Estimated by a model fitted to DFT

ML-predicted DFT-HSE06 run on 4H-SiC, Ti–Li complex (Ti_{C}–Li_{i}) finished: complex binding energy (isolated defects minus complex) for Fermi level at the conduction band minimum = 1.24 eV
estimated DFT-HSE06 run on diamond (C), P–H complex (P_{C}–H_{i}) finished: complex binding energy (isolated defects minus complex) for P_{C}^{•} + H_{i}^{×} ⇌ (P_{C}-H_{i})^{•} = -0.22 eV
estimated DFT-r2SCAN run on BeO in P63mc, C migration by the vacancy mechanism, wurtzite, on O's site, paired with a vacancy of O, charge 0 finished: migration barrier = 4.32 eV
ML-predicted DFT-HSE06 run on monoclinic HfO2 in P21/c, Ti on Hf's site next to interstitial Ni (remark: shallow levels aren't counted) finished: (2+/3+) thermodynamic transition level above the valence band edge = 1.04 eV
ML-estimated DFT-HSE06 run on GaN, Hf–vacancy complex (Hf_{Ga}–V_{Ga}) (remark: shallow levels aren't counted) finished: (2-/-) thermodynamic transition level above the valence band edge = 1.83 eV
estimated DFT-HSE06 run on 2H-WS2, Zr–vacancy complex (Zr_{W}–V_{S}) finished: complex binding energy (isolated defects minus complex) for Fermi level at the valence band maximum = 0.39 eV
ML-DFT-HSE06 run on beta-Si3N4, Si–Sn complex (Si_{N}–Sn_{Si}) finished: complex binding energy (isolated defects minus complex) for Si_{N}′ + Sn_{Si}^{×} ⇌ (Si_{N}-Sn_{Si})′ = 1.93 eV
ML-estimated DFT-HSE06 run on cubic CeO2, As–As complex (As_{O}–As_{O}) finished: complex binding energy (isolated defects minus complex) for As_{O}′ + As_{O}′ ⇌ (As_{O}-As_{O})′′ = 0.37 eV
estimated DFT-HSE06 run on rutile SnO2, C–F complex (C_{O}–F_{O}) (remark: shallow levels aren't counted) finished: (0/3+) thermodynamic transition level above the valence band edge = 2.16 eV
estimated DFT-HSE06 run on α-quartz SiO2, N–Be complex (N_{O}–Be_{i}) (remark: shallow levels aren't counted) finished: (-/+) thermodynamic transition level above the valence band edge = 6.66 eV
ML-estimated DFT-HSE06 run on MgO in Fm-3m, B on Mg's site next to Ca on Mg's site finished: complex binding energy (isolated defects minus complex) for Fermi level at the conduction band minimum = 0.46 eV
ML-DFT-HSE06 run on molybdenite (MoS2) in P6_3/mmc, Ge–La complex (Ge_{Mo}–La_{Mo}) finished: complex binding energy (isolated defects minus complex) for Ge_{Mo}′ + La_{Mo}′ ⇌ (Ge_{Mo}-La_{Mo})′′ = 0.12 eV
surrogate DFT-HSE06 run on antiferrodistortive SrTiO3, C–S complex (C_{O}–S_{O}) (remark: shallow levels aren't counted) finished: (6+/8+) thermodynamic transition level below the conduction band edge = 2.12 eV
ML-predicted DFT-HSE06 run on Si, As–Cu complex (As_{Si}–Cu_{i}) finished: complex binding energy (isolated defects minus complex) for As_{Si}^{•} + Cu_{i}^{×} ⇌ (As_{Si}-Cu_{i})^{•} = 0.04 eV
ML-DFT-r2SCAN run on La2O3 in P-3m1, As migration by the interstitial mechanism, hexagonal, charge +1 finished: migration barrier = 1.1 eV
surrogate DFT-r2SCAN run on ZnTe in F-43m, He migration by the interstitial mechanism, zinc-blende, charge 0 finished: migration barrier = 0.64 eV
ML-predicted DFT-HSE06 run on monoclinic ZrO2 in P21/c, In on Zr's site next to Li on Zr's site finished: complex binding energy (isolated defects minus complex) for In_{Zr}^{×} + Li_{Zr}^{•} ⇌ (In_{Zr}-Li_{Zr})^{•} = 0.87 eV
surrogate DFT-HSE06 run on rutile GeO2, H–K complex (H_{i}–K_{i}) (remark: shallow levels aren't counted) finished: (0/2+) thermodynamic transition level above the valence band edge = 3.64 eV
surrogate DFT-HSE06 run on GaAs, B–Ti complex (B_{Ga}–Ti_{Ga}) (remark: shallow levels aren't counted) finished: (0/+) thermodynamic transition level above the valence band edge = 0.61 eV
ML-DFT-HSE06 run on zircon (ZrSiO4), Ni–vacancy complex (Ni_{Si}–V_{Si}) (remark: shallow levels aren't counted) finished: (0/+) thermodynamic transition level above the valence band edge = 0.49 eV
surrogate DFT-HSE06 run on BN in F-43m, F–Sc complex (F_{N}–Sc_{B}) finished: complex binding energy (isolated defects minus complex) for Fermi level in the middle of the gap = 1.26 eV
surrogate DFT-HSE06 run on θ-Al2O3, I–Mg complex (I_{O}–Mg_{Al}) (remark: shallow levels aren't counted) finished: (2+/3+) thermodynamic transition level below the conduction band edge = 6.13 eV
estimated DFT-HSE06 run on InP, C–Fe complex (C_{In}–Fe_{In}) finished: complex binding energy (isolated defects minus complex) for Fermi level at the conduction band minimum = 0.31 eV
estimated DFT-HSE06 run on cubic Sc2O3, S–vacancy complex (S_{O}–V_{Sc}) (remark: shallow levels aren't counted) finished: (+/2+) thermodynamic transition level above the valence band edge = 2.08 eV